Estimated by a model fitted to DFT

estimated r²SCAN+rVV10 gives a P6/mmm ThNi₂(101̄0)/Pm3̄m ZrRh₃(100) stack a work of separation (WoS) of 5.13 J/m².
estimated r²SCAN+rVV10 gives an Im3̄m Nb(100)/Cmce Ga(111) stack a work of separation (WoS) of 3.64 J/m².